A fitted model's guesses for real and hypothetical materials (not calculations).

crystal  space group  case  method  ΔE_f [eV]
orthorhombic La₃GaN₆  Cmc2₁  neutral vacancy on the N sublattice, N-rich conditions  ML-DFT-r2SCAN  -0.26
tetragonal LaZn₂Ga₂  I4/mmm  neutral vacancy on the La sublattice, La-rich conditions  ML-DFT-r2SCAN  4.42
BiCu2O4  P2/m  neutral O vacancy, O-rich  ML-r²SCAN+U  1.13
monoclinic CuBTeSe  Cc  neutral vacancy on the Se sublattice, Se-rich conditions  ML-DFT-r2SCAN  2.72
tetragonal Lu₂Zn₄ThO₄S₅  I4̄m2  neutral vacancy on the O sublattice, O-rich conditions  ML-DFT-r2SCAN  7.09
monoclinic HfSbTe₄  C2/m  neutral vacancy on the Te sublattice, Te-rich conditions  ML-DFT-r2SCAN  0.83
monoclinic Ga₂IrO₅  C2/m  neutral vacancy on the O sublattice, O-rich conditions  ML-DFT-r2SCAN  3.07
MgTi3Si3O11  P21/c  neutral O vacancy, O-rich  ML-DFT-r2SCAN  5.84
KNa11UNb3O16  Cm  neutral O vacancy, O-rich  ML-DFT-r2SCAN  5.55
tetragonal MgZnO₂  I4̄2d  neutral vacancy on the Mg sublattice, Mg-rich conditions  ML-r²SCAN+rVV10  8.96
rhombohedral Ti₂GaN  R3m  neutral vacancy on the N sublattice, N-rich conditions  ML-DFT-r2SCAN  4.87
GdIn2O4  P-3m1  neutral Gd vacancy, Gd-rich  ML-DFT-r2SCAN  9.82